Please note that all values here are machine-learned estimates of the indicated method's results, not actual calculations or measurements. Some random noise has been added.

Method: surrogate r²SCAN; property: dopant segregation energy (positive if the dopant prefers the semiconductor interior to every interface site); structure: substitutional indium at the boundary between silicon (001) and a film of Ni$_{3}$Sb (relaxed from COD 1537947) (remark: an idealized interface); value: -1.0 eV.
According to surrogate r²SCAN, the segregation energy (best interface site versus semiconductor bulk, negative values favour pile-up) for Si$_{0.6}$Ca$_{0.4}$O$_{1.16}$N$_{0.29}$ on SiGe (001) with a single vanadium interstitial at the interface (remark: an idealized interface; a learned potential made the glass) equals -1.34 eV.
Applied to zinc on a host lattice site at the interface between TiPt$_{3}$ and silicon (001) (remark: an idealized interface), surrogate r²SCAN gives the interface segregation energy (referenced to the dopant inside the semiconductor, negative if the best interface site attracts it) as -0.99 eV.
Surrogate r²SCAN | an interstitial molybdenum atom where Zr$_{0.8}$Sc$_{0.2}$O$_{1.9}$ meets germanium (001) (remark: an idealized interface; a learned potential made the glass) | interfacial segregation energy (energy at the preferred interface site, taking the semiconductor interior as zero) | about -1.1 eV
For reference, the surrogate r²SCAN segregation energy (negative when the best interface site is more stable than a site inside the semiconductor) for tungsten at an interstitial site at the junction of Lu$_{0.8}$Nb$_{0.2}$O$_{1.7}$ and germanium (001) (remark: an idealized interface; a learned potential made the glass) is about -2.1 eV.
For the segregation energy (best interface site versus semiconductor bulk, negative values favour pile-up) of the AuCu/silicon (001) interface with an interstitial cobalt atom (remark: an idealized interface), surrogate r²SCAN yields -0.92 eV.
Here the energy of segregation (dopant at the optimal interface site minus dopant in the semiconductor) for tin substituting for Si where niobium (bcc) meets SiGe (110) (remark: an idealized interface) is given by surrogate r²SCAN as 0.0 eV.
